Rough figures, taken from calculations and perturbed at random

## h-BN, B_N-Be_B pair
approximate HSE06 results
fixed-charge binding energy (q = -2): -1.36 eV

## silicon, Se substituting for Si next to substitutional B on the Si site
approximate HSE06 results
fixed-charge binding energy (q = 0): 0.4 eV

## monoclinic HfO2 (space group P21/c), nearest-neighbor pair of an extra, interstitial O atom and Nb substituting for Hf
approximate HSE06 results
location of ε(-1/-2) above the valence band edge: 3.57 eV